Calculated results with some random noise added

wurtzite aluminum nitride [P6₃mc], defect pair of substitutional beryllium on the aluminum site and substitutional hafnium on the aluminum site (Be_Al–Hf_Al) / approximate HSE / transition level ε(1-/0) measured from the VBM 5.27 eV
rock-salt magnesia, defect pair of substitutional boron on the magnesium site and a magnesium monovacancy (B_Mg–V_Mg) / approximate HSE / transition level ε(1-/0) measured from the VBM 0.78 eV
zircon (ZrSiO₄), defect pair of an oxygen monovacancy and a silicon monovacancy (V_O–V_Si) / approximate HSE (remark: v_O–v_Si can rearrange into a lower defect) / transition level ε(3-/2-) measured from the VBM 5.9 eV
alpha-quartz silicon dioxide, defect pair of substitutional hafnium on the silicon site and substitutional magnesium on the silicon site (Hf_Si–Mg_Si) / approximate HSE / transition level ε(2-/1-) measured from the VBM 3.73 eV
monoclinic ZrO2 [P21/c], Ca on Zr's site next to interstitial H / approximate HSE (remark: the host may rearrange around Ca_Zr–H_i(+1)) / transition level ε(1-/1+) measured from the VBM 0.7 eV
theta-aluminum oxide, defect pair of an oxygen monovacancy and interstitial hydrogen (V_O–Hᵢ) / approximate HSE (remark: the atom fills the vacancy) / transition level ε(1+/3+) measured from the VBM 2.27 eV
wurtzite GaN [P63mc], P on N's site next to interstitial N / approximate HSE / transition level ε(0/1+) measured from the VBM 1.65 eV
tetragonal rutile stannic oxide, defect pair of substitutional gallium on the tin site and substitutional gallium on the tin site (Ga_Sn–Ga_Sn) / approximate HSE (remark: the host may rearrange around Ga_Sn–Ga_Sn(+1)) / transition level ε(0/1+) measured from the VBM 0.22 eV
zinc-blende gallium antimonide, antimony monovacancy (V_Sb) / approximate HSE (remark: v_Sb(-1) can rearrange into a lower defect; v_Sb can rearrange into a lower defect) / transition level ε(1-/1+) measured from the VBM 0.21 eV
cubic yttria, defect pair of substitutional hafnium on the yttrium site and substitutional silicon on the yttrium site (Hf_Y–Si_Y) / approximate HSE / transition level ε(0/2+) measured from the VBM 4.82 eV
ferroelectric orthorhombic hafnia, defect pair of substitutional scandium on the hafnium site and substitutional zirconium on the hafnium site (Sc_Hf–Zr_Hf) / approximate HSE / transition level ε(0/1+) measured from the VBM 0.37 eV
diamond cubic silicon, defect pair of zinc at a substitutional site and interstitial cobalt (Zn_Si–Coᵢ) / approximate HSE / transition level ε(0/1+) measured from the VBM -0.08 eV
2H-molybdenum disulphide [P6₃/mmc], defect pair of substitutional rhenium on the molybdenum site and a molybdenum monovacancy (Re_Mo–V_Mo) / approximate HSE / transition level ε(2-/1-) measured from the VBM 1.06 eV
alpha-stannous oxide [P4/nmm], defect pair of substitutional sodium on the tin site and interstitial hydrogen (Na_Sn–Hᵢ) / approximate HSE (remark: at or just beyond a band edge in HSE06) / transition level ε(2-/0) measured from the VBM 0.24 eV
ordered Hf₀.₅Zr₀.₅O₂ [Pc], defect pair of substitutional gallium on the hafnium site and substitutional yttrium on the hafnium site (Ga_Hf–Y_Hf), an ordered alloy / approximate HSE / transition level ε(2-/1-) measured from the VBM 1.04 eV
zinc-blende Si₀.₅Ge₀.₅ [F4̄3m], defect pair of substitutional phosphorus on the silicon site and substitutional phosphorus on the silicon site (P_Si–P_Si), an ordered alloy / approximate HSE (remark: P_Si–P_Si(+2) can rearrange into a lower defect; P_Si–P_Si can rearrange into a lower defect) / transition level ε(1+/2+) measured from the VBM 1.1 eV